At the ML-r2SCAN meta-GGA level, the (11-1) surface of Be3Al2N4 (P21/c) (from the bulk band edges) shows an E_vac − E_VBM of 5.2 eV.